Estimates for ideal, clean interfaces

## film of P4/nmm AgLaOS(001) on Fm-3m GeTe(110)
estimated r2SCAN+rVV10 results
work of separation: 1 J/m²

## P-4m2 InGaSb2(001) [zincblende (100)] on P42/mnm TiO2(100)
estimated r2SCAN+rVV10 results
work of separation: 0.5 J/m²

## film of C2/m NbSb₂(10-1) on I4/mmm Hf₃Te₂(001)
estimated r2SCAN+rVV10 results
work of separation: 0.4 J/m²

## Fd-3m ScNi2(111) on P63/mmc La(0001)
estimated r2SCAN+rVV10 results
work of separation: 3.1 J/m²

## P-6m2 NbN(10-10) on I4/mcm W2B(211)
estimated r2SCAN+rVV10 results
work of separation: 3.2 J/m²

## film of Fm-3m YH₂(111) on I4/mmm TiGa₃(001)
estimated r2SCAN+rVV10 results
work of separation: 1.9 J/m²

## film of Pmc2₁ InGaN₂(100) [wurtzite (11-20)] on P4mm BaTiO₃(100)
estimated r2SCAN+rVV10 results
work of separation: 2.6 J/m²

## V-ended V₂AlC(0001) (211 MAX type)/Mg(0001) interface
estimated r2SCAN+rVV10 results
remark: this method has passed no lab check, and failed one on pairs that react
work of separation: 2.7 J/m²

## film of P4₁32 Nb₃Al₂C(110) on Fd-3m Ge(110)
estimated r2SCAN+rVV10 results
remark: this method failed a lab check: work of separation
work of separation: 2.7 J/m²

## film of I4/m Ta₄N₅(001) on P4₁2₁2 Ti₅Si₄(101)
estimated r2SCAN+rVV10 results
work of separation: 2.6 J/m²

## film of Im-3m Ir₃Ge₇(110) on Fm-3m RbBr(110)
estimated r2SCAN+rVV10 results
remark: this method failed a lab check: work of separation
work of separation: 0.5 J/m²

## film of I4/mcm V₅Si₃(101) on P6/mmm ThIr₅(11-21)
estimated r2SCAN+rVV10 results
work of separation: 5.8 J/m²

## film of P6₃mc ZnS(10-10) on Pmn2₁ Cu₂ZnSiS₄(010)
estimated r2SCAN+rVV10 results
work of separation: 0.6 J/m²

## film of Fm-3m DyH₂(111) on F-43m AgI(110)
estimated r2SCAN+rVV10 results
remark: this method failed a lab check: work of separation
work of separation: 0.8 J/m²

## film of P6/mmm HfB₂(10-11) on P6₃/mmc Nb₄AlC₃(0001)
estimated r2SCAN+rVV10 results
work of separation: 4.5 J/m²

## film of Fm-3m NaI(100) on Amm2 BaTiO₃(100)
estimated r2SCAN+rVV10 results
work of separation: 0.4 J/m²

## film of P4/mmm TiAl(110) on Fm-3m ZrN(100)
estimated r2SCAN+rVV10 results
work of separation: 2 J/m²

## Fm-3m KF(100) on R-3c LaAlO3(11-20)
estimated r2SCAN+rVV10 results
work of separation: 0.5 J/m²

## film of P6₃/mmc Nb₂GaC(0001) on I4/mcm Co₂B(110)
estimated r2SCAN+rVV10 results
work of separation: 5.2 J/m²

## film of P3₂21 SiO₂(01-11) on P-3m1 Sm₂O₂S(0001)
estimated r2SCAN+rVV10 results
work of separation: 2.3 J/m²

## film of F-43m LiAlSi(110) on Pnma Sr₃GeO(001)
estimated r2SCAN+rVV10 results
work of separation: 0.8 J/m²

## Sn-ended CaSnO₃(010) (orthorhombic perovskite type)/TiN(001) interface
estimated r2SCAN+rVV10 results
remark: this method failed a lab check: a work of adhesion's change between two substrates
work of separation: 2.2 J/m²

## film of Fd-3m LaRu₂(110) on I4/m Hf₅Te₄(110)
estimated r2SCAN+rVV10 results
work of separation: 2.6 J/m²

## P63/mmc Hf(0001) on Pa-3 FeS2(100)
estimated r2SCAN+rVV10 results
remark: this method failed a lab check: work of separation
work of separation: 3.3 J/m²

## film of Pnnm Zr₂Se(100) on Fm-3m Cu(111)
estimated r2SCAN+rVV10 results
work of separation: 1.9 J/m²

## film of I4/mcm Mo₅Si₃(101) on R-3 SbI₃(10-11)
estimated r2SCAN+rVV10 results
remark: this method failed a lab check: work of separation
work of separation: 2 J/m²

## Pm-3m TiRu(100) on R-3m RbTbSe2(0001)
estimated r2SCAN+rVV10 results
remark: this method failed a lab check: work of separation
work of separation: 0.6 J/m²

## film of Fm-3m Rh(111) on P6₃/mmc Ta₂AlC(0001)
estimated r2SCAN+rVV10 results
work of separation: 6.4 J/m²

## Cmcm LaRh(001) on P4/mmm MnAl(001)
estimated r2SCAN+rVV10 results
work of separation: 2.8 J/m²

## film of P4/mbm Hf₃Si₂(111) on P-3m1 La₂O₂S(01-11)
estimated r2SCAN+rVV10 results
remark: this method failed a lab check: work of separation
work of separation: 1.6 J/m²

## Fm-3m ZrO2(110) on Immm RbO(001)
estimated r2SCAN+rVV10 results
work of separation: 0.2 J/m²

## Hf(0001) on WSi-ended W5Si3(110) (W5Si3 structure)
estimated r2SCAN+rVV10 results
remark: this method has passed no lab check, and failed one on pairs that react
work of separation: 4.4 J/m²